Machine-learning estimates, not calculations

Compound & Theory & Remark & Result \\
\hline
Fm-3m CrN(100)/P4/nmm PbClF(001) & estimated r2SCAN+rVV10 & - & work of interfacial separation 0.58 J/m^2 \\
NiAl(110) on a M′-fergusonite-type YTaO4(010) substrate & estimated r2SCAN+rVV10 & this method failed a lab check: a work of adhesion's change between two substrates & work of separation (WoS) 0.68 J/m^2 \\
I-42m Zr3GeO8(001)/I4/mmm Ba2HfS4(001) & estimated r2SCAN+rVV10 & - & work of interfacial separation 0.82 J/m^2 \\
P2_13 PdGa(110)/Pbcn MgNb2O6(010) & estimated r2SCAN+rVV10 & this method failed a lab check: work of separation & work of interfacial separation 1 J/m^2 \\
Ba(110) on a TiO2(101) (rutile type) substrate & estimated r2SCAN+rVV10 & this method failed a lab check: a work of adhesion's change between two substrates & work of separation (WoS) 1.66 J/m^2 \\
P6_3/mmc Re(10-10)/P4/mmm FePt(001) & estimated r2SCAN+rVV10 & - & work of interfacial separation 5.31 J/m^2 \\
I4mm BaSrTi2O6(100) [perovskite (110)] on P21/c Ca3WO6(10-1) & estimated r2SCAN+rVV10 & - & work of interfacial separation 1.61 J/m^2 \\
Fm-3m Al(100)/C2/m Zn2V2O7(110) & estimated r2SCAN+rVV10 & this method failed a lab check: work of separation & work of interfacial separation 1.23 J/m^2 \\